# Output of a DFT surrogate for materials that may not exist

Crystal, Space group, System, Theory, Defect formation enthalpy ΔHf [eV]
In₆Zn₇, R3̄m, "neutral vacancy on the Zn sublattice (V_{Zn}), at the Zn-rich extreme", ML-r2SCAN, 0.05
YZrN₂, R3̄m, "neutral vacancy on the N sublattice (V_{N}), at the N-rich extreme", ML-r2SCAN, 4.26
Ti₃Fe₆Pd₂O₉, I422, "neutral vacancy on the O sublattice (V_{O}), at the O-rich extreme", ML-r2SCAN, 4.00
SrGeSe₂, R3̄m, "neutral vacancy on the Se sublattice (V_{Se}), at the Se-rich extreme", ML-r²SCAN+rVV10, 3.33
Li2Mn3(BO3)3, P1, "neutral B vacancy, B-rich", ML-r²SCAN+U, 6.16
Hf₃Mo₂Pt, I4/m, "neutral vacancy on the Pt sublattice (V_{Pt}), at the Pt-rich extreme", ML-r2SCAN, 3.87
BaSrSn, Pnma, "neutral vacancy on the Sr sublattice (V_{Sr}), at the Sr-rich extreme", ML-r²SCAN+rVV10, 2.38
LaInTe2, P2/m, "neutral In vacancy, In-rich", ML-r²SCAN+rVV10, 0.59
AlBi₁₂MoPtAu₉, P6̄m2, "neutral vacancy on the Al sublattice (V_{Al}), at the Al-rich extreme", ML-r2SCAN, 0.58
Ag2BeGeS4, I-4, "neutral Ag vacancy, Ag-rich", ML-r2SCAN, 1.06
MnZnSiPdAu₂, P3̄m1, "neutral vacancy on the Pd sublattice (V_{Pd}), at the Pd-rich extreme", ML-r2SCAN, 1.31
Ag6Rh5In, P2/m, "neutral Rh vacancy, Rh-rich", ML-r2SCAN, 0.62
KAgTe, I4/m, "neutral vacancy on the Ag sublattice (V_{Ag}), at the Ag-rich extreme", ML-r²SCAN+rVV10, 0.39
Ca₉Sn₂GeSe₁₂, Fd3̄m, "neutral vacancy on the Se sublattice (V_{Se}), at the Se-rich extreme", ML-r2SCAN, 3.39
Bi₂AlO₅, Cc, "neutral vacancy on the O sublattice (V_{O}), at the O-rich extreme", ML-HSE06, 0.90
YAgPo₂, P3̄, "neutral vacancy on the Ag sublattice (V_{Ag}), at the Ag-rich extreme", ML-r²SCAN+rVV10, 0.07
AlW₂O₆, P321, "neutral vacancy on the O sublattice (V_{O}), at the O-rich extreme", ML-r2SCAN, 5.74
antimony phosphate (SbPO₄), I4₁/amd, "neutral vacancy on the O sublattice (V_{O}), at the O-rich extreme", ML-r2SCAN, 4.07
Ca₃ZnON₂, P4/mmm, "neutral vacancy on the N sublattice (V_{N}), at the N-rich extreme", ML-r2SCAN, 1.98
CaNi₄O₅, C2/m, "neutral vacancy on the O sublattice (V_{O}), at the O-rich extreme", ML-r2SCAN, 4.55
Ti₄SiTe₂, Cmcm, "neutral vacancy on the Te sublattice (V_{Te}), at the Te-rich extreme", ML-r2SCAN, 3.48
ZrMnSn, P6̄2m, "neutral vacancy on the Zr sublattice (V_{Zr}), at the Zr-rich extreme", ML-r2SCAN, 2.58
Ag₂InFeO₄, P2/m, "neutral vacancy on the O sublattice (V_{O}), at the O-rich extreme", ML-r2SCAN, 3.27
ZrHf₅N₈, P4₃32, "neutral vacancy on the N sublattice (V_{N}), at the N-rich extreme", ML-r2SCAN, 3.51
divanadium carbide (V₂C), Pnnm, "neutral vacancy on the C sublattice (v_{C}), at the C-rich extreme", ML-r2SCAN, 2.82
YTaIr, Imma, "neutral vacancy on the Ir sublattice (V_{Ir}), at the Ir-rich extreme", ML-r2SCAN, 4.21
orthorhombic copper diselenide, -, "neutral vacancy on the Cu sublattice (V_{Cu}), at the Cu-rich extreme", ML-r2SCAN, 0.57
RbEuSiS4, P212121, "neutral Rb vacancy, Rb-rich", ML-r²SCAN+rVV10, 4.35
magnesium orthosilicate (Mg₂SiO₄), Pnma, "neutral vacancy on the Si sublattice (V_{Si}), at the Si-rich extreme", ML-r2SCAN, 13.85
Mg₂ScSbN₄, P2/c, "neutral vacancy on the N sublattice (V_{N}), at the N-rich extreme", ML-r²SCAN+rVV10, 2.61
ZrNbSnC, P3̄m1, "neutral vacancy on the Zr sublattice (V_{Zr}), at the Zr-rich extreme", ML-r2SCAN, 4.04
HfSnO₄, Cmmm, "neutral vacancy on the Sn sublattice (V_{Sn}), at the Sn-rich extreme", ML-r2SCAN, 12.01